Predictions of a model fitted to DFT (not simulated directly)

70HfO2-30WO3 glass (mol%); ML-r²SCAN+rVV10 (remark: a learned potential made the glass); Young modulus: 94 GPa
amorphous Si50Ba50 oxynitride with 13% N; ML-r²SCAN+rVV10 (remark: a learned potential made the glass); Young modulus: 58 GPa
Ge39Sb11Te50 glass; ML-r²SCAN+rVV10 (remark: a learned potential made the glass); Young modulus: 27.6 GPa
32.5In2O3·30.1Ga2O3·37.4SnO2 glass; ML-r²SCAN+rVV10 (remark: a learned potential made the glass); Young modulus: 117 GPa
amorphous B54Ca41Al5 oxynitride with 44% N; ML-r²SCAN+rVV10 (remark: a learned potential made the glass); Young modulus: 69 GPa
amorphous B68Fe21C11 at 2.103 g/cm³; ML-r²SCAN+rVV10 (remark: a learned potential made the glass); Young modulus: 244 GPa
Zr0.67Ba0.33O1.017N0.436 glass; ML-r²SCAN+rVV10 (remark: a learned potential made the glass); Young modulus: 84 GPa
Ni42Fe39B19 glass; ML-DFT-r2SCAN (remark: a learned potential made the glass; the modulus is about 15% above a fully relaxed glass's); Young modulus: 150 GPa
amorphous Al36Te50Sn14; ML-r²SCAN+rVV10 (remark: a learned potential made the glass); Young modulus: 33.6 GPa
61Ta2O5-24B2O3-15Ga2O3 glass (mol%); ML-r²SCAN+rVV10 (remark: a learned potential made the glass); Young modulus: 78 GPa
amorphous Si71Y11Ta11Al7 oxide; ML-r²SCAN+rVV10 (remark: a learned potential made the glass); Young modulus: 69 GPa
Co84Mn16 glass; ML-DFT-r2SCAN (remark: a learned potential made the glass; the modulus is about 15% above a fully relaxed glass's); Young modulus: 155 GPa
amorphous Zr69Cr18Si13; ML-DFT-r2SCAN (remark: a learned potential made the glass; the modulus is about 15% above a fully relaxed glass's); Young modulus: 86 GPa
Hf65La16Nb19 glass; ML-DFT-r2SCAN (remark: a learned potential made the glass; the modulus is about 15% above a fully relaxed glass's); Young modulus: 63 GPa
64.5SiO2-26.2SrO-9.3B2O3 glass (mol%); ML-r²SCAN+rVV10 (remark: a learned potential made the glass); Young modulus: 55 GPa
amorphous In43Mo37Si20 oxide; ML-r²SCAN+rVV10 (remark: a learned potential made the glass); Young modulus: 67 GPa
Sb25In5Se70 glass; ML-r²SCAN+rVV10 (remark: a learned potential made the glass); Young modulus: 20.1 GPa
amorphous Mo54Cu32Al14; ML-DFT-r2SCAN (remark: a learned potential made the glass; the modulus is about 15% above a fully relaxed glass's); Young modulus: 146 GPa
amorphous Ga48Te22Se18S12; ML-r²SCAN+rVV10 (remark: a learned potential made the glass); Young modulus: 41.8 GPa
amorphous Fe66Si15La13Co6 oxide; ML-r²SCAN+rVV10 (remark: a learned potential made the glass); Young modulus: 88 GPa
amorphous Al30La29Na21Si20 oxide; ML-r²SCAN+rVV10 (remark: a learned potential made the glass); Young modulus: 76 GPa
45.2SnO2-41.8PbO-13B2O3 glass (mol%); ML-r²SCAN+rVV10 (remark: a learned potential made the glass); Young modulus: 50.9 GPa
58.7Al2O3-23.8TiO2-17.5BaO glass (mol%); ML-r²SCAN+rVV10 (remark: a learned potential made the glass); Young modulus: 119 GPa
amorphous Si98Ca2 oxynitride with 39% N; ML-r²SCAN+rVV10 (remark: a learned potential made the glass); Young modulus: 135 GPa
50.9BaO-24.2Nb2O5-24.8HfO2 glass (mol%); ML-r²SCAN+rVV10 (remark: a learned potential made the glass); Young modulus: 57 GPa
Se44Te56 glass; ML-r²SCAN+rVV10 (remark: a learned potential made the glass); Young modulus: 17.1 GPa
72.3SiO2-11.5CaO-11.5TiO2-4.7B2O3 glass (mol%); ML-r²SCAN+rVV10 (remark: a learned potential made the glass); Young modulus: 60 GPa
58.3HfO2-14.3Al2O3-13.7ZrO2-13.7SiO2 glass (mol%); ML-r²SCAN+rVV10 (remark: a learned potential made the glass); Young modulus: 139 GPa
Ge32As30Se38 glass; ML-r²SCAN+rVV10 (remark: a learned potential made the glass); Young modulus: 27.9 GPa
Hf0.87Y0.13O1.336N0.399 glass; ML-r²SCAN+rVV10 (remark: a learned potential made the glass); Young modulus: 152 GPa
amorphous Hf61N21Mo18; ML-DFT-r2SCAN (remark: a learned potential made the glass; the modulus is about 15% above a fully relaxed glass's); Young modulus: 147 GPa
Zr43Ti36B21 glass; ML-DFT-r2SCAN (remark: a learned potential made the glass; the modulus is about 15% above a fully relaxed glass's); Young modulus: 99 GPa